Within ML-r2SCAN+rVV10, against HSE06's band edges, the point defect H<sub>i</sub> in Sc<sub>2</sub>MgO<sub>4</sub> (space group Fd-3m, No. 227) is found to have a distance of the deepest charge transition level from the closer band edge of 1.40 eV. The point defect Co<sub>i</sub> in NiZnSi<sub>2</sub>P<sub>4</sub> (space group I-4, No. 82) was studied in ML-r2SCAN, against HSE06's band edges, where its distance of the deepest charge transition level from the closer band edge equals 0.476 eV. Within ML-r2SCAN, against HSE06's band edges, V on Si's site in Cd2SnSiP4 (space group I-4) is found to have a distance of the deepest charge transition level from the closer band edge of 0.77 eV. Within ML-r2SCAN+rVV10, against HSE06's band edges, the point defect As<sub>Se</sub> in MgZnSe<sub>2</sub> (space group P-4m2, No. 115) is found to have a distance of the deepest charge transition level from the closer band edge of 1.24 eV. The point defect H<sub>i</sub> in Cu<sub>2</sub>MgGeO<sub>4</sub> (space group P2/c, No. 13) was studied in ML-r2SCAN, against HSE06's band edges, where its distance of the deepest charge transition level from the closer band edge equals 1.00 eV. Within ML-r2SCAN, against HSE06's band edges, the point defect Fe<sub>Si</sub> in SiC (space group R3m, No. 160) is found to have a distance of the deepest charge transition level from the closer band edge of 1.29 eV. The point defect H<sub>i</sub> in Ag<sub>2</sub>CdSiTeSe<sub>3</sub> (space group Cm, No. 8) was studied in ML-r2SCAN+rVV10, against HSE06's band edges, where its distance of the deepest charge transition level from the closer band edge equals 0.401 eV. Within ML-r2SCAN, against HSE06's band edges, P on Si's site in BeZnSi2As4 (space group I-4) is found to have a distance of the deepest charge transition level from the closer band edge of 0.401 eV. The point defect Cd<sub>Al</sub> in Al<sub>2</sub>SiTe (space group I-42d, No. 122) was studied in ML-r2SCAN, against HSE06's band edges, where its distance of the deepest charge transition level from the closer band edge equals 0.349 eV. The point defect Cu<sub>i</sub> in ZnSnAs<sub>2</sub> (space group I-42d, No. 122) was studied in ML-r2SCAN, against HSE06's band edges, where its distance of the deepest charge transition level from the closer band edge equals 0.105 eV. The point defect H<sub>i</sub> in Na<sub>2</sub>Mg<sub>2</sub>P<sub>3</sub>O<sub>9</sub>N (space group P2<sub>1</sub>3, No. 198) was studied in ML-r2SCAN, against HSE06's band edges, where its distance of the deepest charge transition level from the closer band edge equals 2.60 eV. The point defect H<sub>i</sub> in ScBiO<sub>3</sub> (space group R3c, No. 161) was studied in ML-r2SCAN, against HSE06's band edges, where its distance of the deepest charge transition level from the closer band edge equals 1.00 eV. Within ML-r2SCAN, against HSE06's band edges, interstitial F in BiAlO3 (space group R3c) is found to have a distance of the deepest charge transition level from the closer band edge of 1.41 eV. The point defect Br<sub>i</sub> in SiO<sub>2</sub> (space group Pbca, No. 61) was studied in ML-r2SCAN, against HSE06's band edges, where its distance of the deepest charge transition level from the closer band edge equals 2.68 eV. Interstitial Ni in AlHf2TaO8 (space group P2) was studied in ML-r2SCAN, against HSE06's band edges, where its distance of the deepest charge transition level from the closer band edge equals 2.30 eV. The point defect Na<sub>i</sub> in Sr<sub>2</sub>HfGeO<sub>6</sub> (space group I4/m, No. 87) was studied in ML-r2SCAN, against HSE06's band edges, where its distance of the deepest charge transition level from the closer band edge equals 0.86 eV.